Machine-learning estimates, not calculations

Crystal	Space group	Case	Functional	Remark	Result
ferroelectric orthorhombic HfO2	-	single W atom replacing Hf with W substituting for Hf as its nearest neighbour	estimated HSE06	-	binding energy (positive if they attract) (W_Hf(0) + W_Hf(+1) → W_Hf–W_Hf(+1)) 0.36 eV
4H-SiC	-	interstitial Li beside Cl on the C site	estimated HSE06	shallow levels aren't counted	location of ε(+2/+1) above the valence band edge 2.3 eV
wurtzite GaN	P63mc	Na on Ga's site next to a vacancy of N	ML-HSE06	-	binding energy when E_F lies at mid-gap 2.09 eV
zinc-blende GaAs	F-43m	substitutional Ga on the As sublattice next to Li in place of one Ga atom	ML-predicted HSE06	-	fixed-charge binding energy for Ga_As(+1) + Li_Ga(-1) → Ga_As–Li_Ga(0) 1.43 eV
CoSi2	Fm-3m	Ti migration by the vacancy mechanism, fluorite-type, on Si's site, paired with a vacancy of Si	estimated r2SCAN	-	kinetic barrier to long-range diffusion 2.04 eV
silicon	-	complex of a Re_Si substitution and an extra, interstitial Cu atom	estimated HSE06	-	binding energy (positive if they attract) (Fermi level at the conduction band's bottom) 0.96 eV
ZnSe	F-43m	mobile interstitial Br in the +1 charge state, zinc-blende	surrogate HSE06	-	kinetic barrier to long-range diffusion 0.75 eV
diamond-cubic Ge	Fd-3m	B_Ge-F_Ge pair	ML-HSE06	-	binding energy evaluated at mid-gap 0.51 eV
sapphire (Al2O3)	-	substitutional Se on the O sublattice beside a Re atom occupying an Al site	ML-predicted HSE06	-	binding energy of the neutral pair 0.66 eV
zircon-type HfSiO4	-	single F interstitial paired with Si on the Hf sublattice at nearest-neighbour distance	surrogate HSE06	shallow levels aren't counted	ε(-2/-3) − E_V 5.71 eV
zinc-blende GaP	-	Hf_Ga-S_P pair	ML-HSE06	-	binding energy with the Fermi level at the valence band's top -0.41 eV
zircon (ZrSiO4)	-	Ge on Zr's site next to interstitial C	ML-estimated HSE06	shallow levels aren't counted	E(-1/-2) − E_VBM 4.66 eV
bulk 2H-MoS<sub>2</sub>	P6<sub>3</sub>/mmc	vanadium interstitial migration, q=+3	ML-DFT-HSE06	-	migration barrier 1.26 eV
InGaZnO4	P2/m	Fe substituting for Zn and S at a site normally held by O side by side, an ordered alloy	surrogate HSE06	shallow levels aren't counted	+1/0 ionization level above the VBM 2.09 eV
wurtzite AlN	-	single Mg atom replacing Al as a nearest neighbour of an extra Be atom between lattice sites	surrogate HSE06	-	charge-neutral pair binding energy 3.48 eV
BAs	F-43m	migration of interstitial molybdenum, zinc-blende, charge +2	estimated r2SCAN	-	diffusion barrier 2.02 eV
α-BeO	-	F_i defect immediately neighbouring one Re atom in place of a host Be atom	ML-HSE06	shallow levels aren't counted	transition level above valence band (+2/+1) 2.43 eV
β-Ga2O3	-	single Sn atom replacing Ga as a nearest neighbour of Cr at an interstitial site	ML-HSE06	-	binding energy (Fermi level at the host's own trapped hole's level) -1.24 eV
Hf0.5Zr0.5O2 in hafnia's polar orthorhombic form, with Hf and Zr in alternate (001) planes	-	beryllium in place of one zirconium atom paired with a hydrogen interstitial	ML-estimated HSE06	shallow levels aren't counted	ε(-1/-3) − E_V 4.6 eV
Cu2O	-	F on interstitial sites in the +1 charge state, cuprite	estimated HSE06	-	hopping barrier for long-range diffusion 1.31 eV
zinc-blende AlAs	-	Zr_int in the 0 charge state	ML-predicted r2SCAN	-	activation energy for migration 1.79 eV
anatase TiO2	-	nearest-neighbor pair of silicon substituting for titanium and substitutional molybdenum on the titanium sublattice	ML-predicted HSE06	-	pair binding energy (Mo_Ti(+2) + Si_Ti(+1) → Mo_Ti–Si_Ti(+3)) 0.01 eV
ZrO2	-	0 state of diffusing Cu interstitials, tetragonal	surrogate r2SCAN	-	migration barrier 1.5 eV